Estimates for ideal, clean interfaces

compound & method & work of separation [J/m^2] \\
\hline
Pmmn Cu$_3$Al (100)/Cmcm YSi (111) interface & estimated r²SCAN+rVV10 & 2.34 \\